ML-r2SCAN gives a (0001)-oriented surface of WIn<sub>6</sub>O<sub>12</sub> in R-3 an ionization energy of 7.18 eV. ML-r²SCAN+rVV10 predicts that the (230) surface of Bi2MnHfS6 in Pmn21 has an ionization energy of 5.43 eV. ML-r2SCAN gives a (100)-oriented surface of CdNa<sub>2</sub>SiSe<sub>4</sub> in I-4 an ionization energy of 5.92 eV. ML-r2SCAN predicts that a (100)-oriented surface of Sc<sub>2</sub>BaS<sub>4</sub> in Pnma has an ionization energy of 4.50 eV. ML-r²SCAN+rVV10 predicts that a (11-20)-oriented surface of Sn<sub>3</sub>Co<sub>2</sub>S<sub>3</sub> in R-3 has an ionization energy of 4.86 eV. ML-r2SCAN predicts that the (100) surface of BeCdSi2P4 in I-4 has an ionization energy of 5.29 eV. ML-r2SCAN gives the (0001) surface of Li2HfN2 in P63/mmc an ionization energy of 2.14 eV. ML-r2SCAN gives the (01-2) surface of Hg2SiSe4 in P-1 an ionization energy of 5.89 eV. ML-r²SCAN+rVV10 predicts that the (1-10) surface of SiC2H4F4 in P-1 has an ionization energy of 7.30 eV. ML-r2SCAN predicts that the (10-1) surface of K2Rb3Pa5Cr10O40 in C2 has an ionization energy of 5.13 eV. ML-r2SCAN predicts that the (010) surface of KEr2BeCuS5 in Cmcm (remark: 4f levels left out) has an ionization energy of 2.76 eV. ML-r²SCAN+rVV10 gives a (101)-oriented surface of Ta<sub>2</sub>Bi<sub>4</sub>O<sub>11</sub> in P-1 an ionization energy of 5.65 eV. ML-r²SCAN+rVV10 gives the (100) surface of GeW2S6 in P-1 an ionization energy of 5.52 eV. ML-r2SCAN predicts that the (112) surface of AgTiO2F in I4/mcm has an ionization energy of 6.57 eV. ML-r2SCAN predicts that a (10-10)-oriented surface of ReSnSrNaO<sub>6</sub> in P6<sub>3</sub>mc has an ionization energy of 3.82 eV. ML-r2SCAN gives a (101)-oriented surface of Ba<sub>2</sub>NaSiO<sub>4</sub>F in I4/mcm an ionization energy of 4.75 eV. ML-r2SCAN predicts that a (10-11)-oriented surface of Y<sub>10</sub>O<sub>10</sub>TeSe<sub>4</sub> in P-3m1 has an ionization energy of 4.21 eV. ML-r2SCAN predicts that the (210) surface of Y3Be2GeBi9O22 in I-4 has an ionization energy of 5.32 eV. ML-r2SCAN gives a (131)-oriented surface of S<sub>2</sub>Si<sub>2</sub>SbP<sub>3</sub> in C2 an ionization energy of 5.58 eV. ML-r2SCAN gives the (021) surface of Ca2Ni(CO3)3 in P212121 an ionization energy of 5.90 eV. ML-r2SCAN gives the (201) surface of Ca2BeSi2O7 in P-421m an ionization energy of 6.19 eV. ML-r2SCAN gives a (100)-oriented surface of GeNb<sub>2</sub>Mo<sub>4</sub>S<sub>12</sub> in Pnnm an ionization energy of 5.27 eV. ML-r2SCAN predicts that a (0001)-oriented surface of Ca<sub>2</sub>Li<sub>3</sub>PN<sub>4</sub> in P-3m1 has an ionization energy of 2.57 eV. ML-r²SCAN+rVV10 gives the (100) surface of Mg2Th3Se8 in P213 an ionization energy of 5.74 eV.